Estimated by a model fitted to DFT

polar orthorhombic HfO2, Re_Hf substitution next to W on the Hf site / ML-predicted HSE06 / binding energy for Re_Hf(+1) + W_Hf(0) → Re_Hf–W_Hf(+1) 0.2 eV